P-6m2 WN(10-10) on P-1 Fe3Al2Si3(001) was studied in ML-r2SCAN+rVV10, where its shortest film–substrate distance equals 1.86 Å. Rb₃GeF₇ (space group P4/mbm) was studied in ML-r2SCAN, where its ZPE equals 43.3 meV atom⁻¹. C6H16Ag2I4N2 (space group P21/c) was studied in ML-r2SCAN + SOC, where its k-linear spin-splitting coefficient of the valence band equals 0.0000 eV Å. NaAgYBr₅ (space group C2/c) was studied in ML-r2SCAN+rVV10 shifted to the HSE06 gap, where its long-wavelength refractive index equals 1.83.